{"formula": "(100)-oriented Ca3NiO4 surface", "sg": "I4/mmm", "xc": "ML-RPBE", "DFT-RPBE adsorption energy E_ads of S [eV]": 0.54}
{"formula": "Sb deposited on Cd2SeTe(001)", "xc": "ML-r2SCAN", "energy per unit interface area [J/m^2]": 0.56}
{"formula": "Cu3Co2PO6", "sg": "R-3c", "xc": "ML-r2SCAN", "shear modulus G [GPa]": 56}
{"formula": "Cr(110) on top of NaF(110) (rock salt type)", "xc": "ML-r²SCAN+rVV10 with HSE06 band edges", "Ec − EF at the interface [eV]": 2.31}
{"formula": "Cu2Pd9Se", "sg": "P4/mmm", "xc": "ML-r2SCAN", "unscreened plasma frequency [eV]": 3.55}
{"formula": "1L GeS/As(0001)", "xc": "ML-r²SCAN+rVV10", "unrelaxed work of separation W_sep [J/m^2]": 0.32}
{"formula": "GeSb4As3", "sg": "R3m", "xc": "ML-PBEsol", "shear modulus G [GPa]": 19.9}
{"formula": "Fm-3m Al(110) on F-43m BeSe(110)", "xc": "ML-r²SCAN+rVV10 with HSE06 band edges", "remark": "this method failed a lab check", "Ec − EF at the interface [eV]": 1.46}
{"formula": "Ag3Sn deposited on Si(110)", "xc": "ML-r²SCAN with HSE06 band edges", "remark": "this method failed a lab check", "Ec − EF at the interface [eV]": 0.67}
{"formula": "non-crystalline Al0.6La0.23Si0.1Hf0.07O1.057N0.352", "xc": "ML-r²SCAN with HSE06's shift", "remark": "a learned potential made the glass; this method failed a lab check", "predicted Tauc band gap [eV]": 4.59}
{"formula": "CsMgScS3", "sg": "Cmcm", "xc": "ML-TASK", "predicted electronic band gap [eV]": 3.50}
{"formula": "barium telluride (BaTe)", "sg": "P63mc", "case": "Ba-on-Te antisite defect", "xc": "ML-HSE06", "remark": "further charges may be stable", "(+/0) donor level above the valence band [eV]": 2.26}
{"formula": "Cd6HgPb3Se2S8", "sg": "P-3m1", "xc": "ML-r2SCAN", "predicted electronic band gap [eV]": 0.87}
{"formula": "non-crystalline 40.5Ta2O5·26PbO·12.2Bi2O3·21.4TiO2", "xc": "ML-r2SCAN", "remark": "a learned potential made the glass", "static dielectric constant ε0": 22.9}
{"formula": "Li9La4Bi6Sb", "sg": "Pmn21", "xc": "ML-r²SCAN+rVV10, quasi-harmonic to first order", "r2SCAN-calculated average linear thermal expansivity at room temperature [×10⁻⁶ K⁻¹]": 17.1}
{"formula": "CaZrO3/KNbO3 on SrTiO3(001)", "xc": "an ML model of a dielectric-dependent hybrid + SOC", "remark": "this method failed a lab check", "valence band offset Ev(first layer) − Ev(second layer) [eV]": -0.30}
{"formula": "non-crystalline Si44As10Se46", "xc": "ML-r²SCAN+rVV10", "remark": "a learned potential made the glass", "mass per unit volume [g cm⁻³]": 3.34}
{"formula": "C16H19ClO3Te", "sg": "P-1", "xc": "ML-r²SCAN+rVV10", "hole eff. mass [m_e]": 8.4}
{"formula": "In0.375Ga0.625As0.8125Sb0.1875/Al0.75In0.25P heterojunction grown on In0.375Al0.625As(001)", "xc": "ML-HSE06 + SOC", "remark": "this method failed a lab check", "valence band offset Ev(first layer) − Ev(second layer) [eV]": 0.91}
{"formula": "K3NaMnCl6", "sg": "R-3c", "xc": "ML-r²SCAN+U+rVV10", "bulk modulus [GPa]": 24.2}
{"formula": "amorphous Co48B48La4", "xc": "ML-r2SCAN", "remark": "a learned potential made the glass", "mass per unit volume [g cm⁻³]": 7.19}
{"formula": "Nb3MoRu", "sg": "Cmcm", "xc": "ML-r²SCAN+rVV10", "predicted electronic band gap [eV]": 0.00}
{"formula": "Ag16Ga7In8AsS32", "sg": "I-4", "xc": "ML-r²SCANh", "predicted electronic band gap [eV]": 1.45}
{"formula": "CrSnAsO6", "sg": "Pnma", "xc": "ML-r²SCAN+U", "formation energy from the elements [eV/atom]": -1.85}
{"formula": "amorphous Hf64Ta23B13", "xc": "ML-r2SCAN", "remark": "a learned potential made the glass", "mass per unit volume [g cm⁻³]": 13.82}
{"formula": "Ga0.6875Al0.3125N/InSb heterojunction grown on Al0.75Ga0.25N(0001)", "xc": "ML-HSE06 + SOC", "remark": "this method failed a lab check", "valence band offset Ev(first layer) − Ev(second layer) [eV]": -2.40}
{"formula": "(110)-oriented In2GeSe surface", "sg": "I-42d", "xc": "ML-r²SCAN+rVV10", "ionization energy [eV]": 4.97}
{"formula": "Ga0.4375In0.5625As/Al0.625In0.375As heterojunction grown on In0.125Al0.875Sb(001)", "xc": "ML-HSE06 + SOC", "remark": "this method failed a lab check", "valence band offset Ev(first layer) − Ev(second layer) [eV]": 0.24}
{"formula": "strontium orthostannate (Sr2SnO4)", "sg": "Cc", "xc": "ML-r²SCAN, quasi-harmonic to first order", "r2SCAN-calculated average linear thermal expansivity at room temperature [×10⁻⁶ K⁻¹]": 10.3}
{"formula": "TaH22C12N5O7", "sg": "P1", "xc": "ML-r²SCAN+rVV10", "electron band mass [m_e]": 14.1}
{"formula": "1L PdSe2/Re(0001)", "xc": "ML-r²SCAN+rVV10 with HSE06 band edges", "remark": "this method failed a lab check", "Ec − EF at the interface [eV]": 1.14}
{"formula": "Ga2As6Pd2Pt7Rh7", "sg": "R-3m", "case": "(0001) surface", "xc": "ML-r²SCAN+rVV10", "surface energy [J/m^2]": 1.32}